Surrogate-model predictions

According to surrogate r2SCAN+rVV10, cubic MgAu(100) with a hexagonal HfB2(11-20) overlayer has a work of separation of 2.78 J/m².
According to surrogate r2SCAN+rVV10, ilmenite-type CaSnO3(0001) with a monoclinic Pt3Si(11-1) overlayer (remark: this method failed a lab check: work of separation) has a work of separation of 1.11 J/m².